{"compound": "Ra4SrZr5O15", "space_group": "R-3m", "system": "at 300 K", "method": "ML-r2SCAN", "kL (no isotope scattering) [W/(m K)]": 3.1}
{"compound": "Cmcm TiSi2(001)/F-43m GaSb(111)A Schottky contact", "method": "ML-r2SCAN+rVV10 with HSE06 band edges", "remark": "this method failed a lab check", "n-type Schottky barrier height [eV]": 0.5}
{"compound": "(11-24)-oriented hexagonal RuTa3Hf2 surface", "space_group": "No. 194", "method": "ML-r2SCAN", "work function [eV]": 3.8}
{"compound": "orthorhombic ordered Ca0.5Sr0.5PtO3", "space_group": "No. 36", "method": "ML-r2SCAN, quasi-harmonic to first order", "r²SCAN orientation-averaged coefficient of linear thermal expansion at 300 K [×10⁻⁶ K⁻¹]": 7}